Machine-learning estimates, not calculations

[surrogate HSE] rock salt magnesium monoxide, N_{O}-Ge_{Mg}: binding energy (positive if bound) for E_F at midgap = 2.36 eV
[ML-estimated HSE] beta-carborundum, V_{C}-Cl_{C}: binding energy (positive if bound) for Cl_{C}••• + V_{C}•• -> (Cl_{C}-V_{C})••••• = -1.91 eV
[estimated HSE] bixbyite In2O3 in Ia-3, Y on In's site next to a vacancy of In: binding energy (positive if bound) for Y_{In}× + V_{In}× -> (Y_{In}-V_{In})× = 0.33 eV
[estimated HSE] monoclinic HfO2 in P21/c, Be on Hf's site next to Sr on Hf's site: binding energy (positive if bound) for E_F at midgap = -0.15 eV
[surrogate HSE] corundum (aluminium oxide), Li_{Al}-Ga_{Al}: binding energy (positive if bound) for neutral defects = 0.09 eV
[surrogate HSE] monoclinic zirconium oxide, Liᵢ-Sr_{Zr} (remark: shallow levels aren't counted): (+1/−1) defect level above the top of the valence band = 1.16 eV
[surrogate HSE] wurtzite AlN in P63mc, C on Al's site next to interstitial H: binding energy (positive if bound) for C_{Al}′ + Hᵢ′ -> (C_{Al}-Hᵢ)′′ = 1.78 eV
[ML-estimated HSE] diamond cubic elemental silicon in Fd-3m, #227, W_{Si}-Sc_{Si} (remark: shallow levels aren't counted): (+1/0) defect level above the top of the valence band = 1.07 eV